Crystal  System  Theory  Remark  Charge-state transition level (0/+) referenced to the VBM [eV]
zircon-type ErPO<sub>4</sub>  substitutional fluorine impurity at the oxygen site  ML-r2SCAN with HSE06 band edges  further charges may be stable; 4f levels left out  4.8